According to ML-r2SCAN with HSE06 band edges, RuO2 on ZnO(10-10) (remark: this method failed a lab check) has an electron Schottky barrier of 0.9 eV.

According to ML-PBEsol, Al4Ni3Tc7Hf7Sb14 (No. 47) has a bulk modulus B0 of 131 GPa.

At the ML-DD-RSH-CAM level, a vacancy on the oxygen sublattice in WCu2O4 (No. 70) (remark: further charges may be stable) shows an acceptor ionization energy (0/-) of 2.8 eV.

According to ML-r2SCAN with HSE06 band edges, an yttrium atom occupying a cobalt lattice site in Co2Na7RbO6 (No. 12) (remark: further charges may be stable) has a donor level (+/0) above Ev of 2.4 eV.

According to ML-r2SCAN+rVV10, Ti8Ca3B18 (No. 102) has a predicted bandgap energy of 0.0 eV.

At the ML-r2SCAN+rVV10 level, Bi2SnSe4 (I4122) (at 300 K) shows an isotope-pure lattice thermal conductivity (LTC) of 0.9 W/m-K.

At the ML-r2SCAN+rVV10 level, hexagonal WC(10-10) covered by cubic InSb(110), fit 3 (remark: this method failed a lab check) shows a work of separation per unit area of 1.6 J m-2.

At the ML-r2SCAN+rVV10 level, the (010) Zn3SeS2 surface (No. 2) shows an ionization potential (IP) of 6.2 eV.

At the ML-r2SCAN+rVV10 with HSE06 band edges level, Fm-3m NiSi2(111) on Pnma YCuS2(100) (remark: this method failed a lab check) shows an electron Schottky barrier of 1.0 eV.

According to an ML model of a dielectric-dependent hybrid + SOC, BaxSr1−xHfO3 (x = 0.5)/SrxPb1−xHfO3 (x = 0.5), coherently strained to (001)-oriented Ba0.5Sr0.5HfO3 (remark: this method failed a lab check) has a conduction band step from Ba0.5Sr0.5HfO3 to Sr0.5Pb0.5HfO3 of -0.5 eV.

At the ML model of a dielectric-dependent hybrid + SOC level, β-In0.5Ga1.5O3/β-Al0.5Ga1.5O3 on β-Al0.75In0.25GaO3(001) (remark: this method failed a lab check) shows a conduction band step from β-In0.5Ga1.5O3 to β-Al0.5Ga1.5O3 of 0.7 eV.

According to ML-r2SCAN, NiCo2Fe2 (No. 71) has a Drude plasma energy ħΩ_p of 6.7 eV.

According to ML-HSE06 on a learned potential's paths, Fe migration by the vacancy mechanism in Fe3O3(VO4) (R3m) (charge: 3, path: the easiest) has a migration barrier of 1.2 eV.

According to ML-r2SCAN, Fe2Co3Sn (P-3m1) has a Drude plasma energy ħΩ_p of 5.4 eV.

At the ML-r2SCAN level, Pt2V2C (No. 166) shows a predicted bandgap energy of 0.0 eV.

At the ML-HSE06 + SOC level, In0.25Al0.75As0.6875Sb0.3125/In0.875Al0.125As on GaSb(001) (remark: this method failed a lab check) shows a valence band step from In0.875Al0.125As to In0.25Al0.75As0.6875Sb0.3125 of 0.1 eV.